Estimates for ideal, clean interfaces

hexagonal MoSe2(0001) on top of trigonal HfSe2(0001) / ML-predicted r2SCAN+rVV10 / work of separation 0.29 J/m²
cubic SrN2O6(100) on top of tetragonal BaWO4(001) / ML-predicted r2SCAN+rVV10 / work of separation 0.69 J/m²